Surrogate-model predictions

rhombohedral YOF, Ta(i) carrying total charge +2 / estimated r2SCAN / migration barrier 1.79 eV